# Machine-learning estimates for real and hypothetical materials

ZrMgO3 (Imma) / ML-r2SCAN / elastic stiffness C44: 85.2 GPa